Estimates, from a fitted model

compound | ML-estimated E_g [eV]
K3WO4Cl | 5.14
Eu2RbCl5 (#14) | 3.41
GaS1.7AgO0.3 | 2.55
RbLi2Sb | 1.42
Zn0.74Mg0.26Ga2O4 | 4.61
YRb2F5 | 9.74
GaAgTeSe | 1.44
ErNaRb2I6 | 3.73
Rb0.29Cs0.71LaGeS4 | 3.47
Ag0.7Na0.3Br | 3.03
HfRu2Ge | 0.25
Zn4K5Ge5H4S17N | 3.14
Cs0.6Rb0.4SnI3 | 1.39
BS0.9O0.1 | 3.11
H6PtC4Cl2N2 | 2.95
Mn0.84Zn0.16Se | 2.85
InNa3F6 | 7.30
CuH6I2O11 | 2.94
Rb1.4K0.6AgPS4 | 2.69
SBr2 | 2.56
RhSI | 1.13
LiBa4Sb3O12 | 3.83
Bi13Na9O24 | 2.69
Mg4Sb3 | 0.73